# Estimates from a network trained on simulations

Calculations on rhombohedral KTa(PO₄)₂ in R-3 with ML-r2SCAN yield a high-frequency relative permittivity of 2.82. Calculations on the interface between Ni₂Ge and ZnO (0001) with ML-r2SCAN yield an interfacial energy of 1.42 J/m2. With ML-r²SCANh, we obtain for Li4Mg2SiTe2 in P-3m1 a ΔEf of -0.84 eV per atom. With ML-r²SCAN+U and HSE06, we obtain for monoclinic InGaHfF₆ in C2 a static dielectric constant ε0 of 15.1.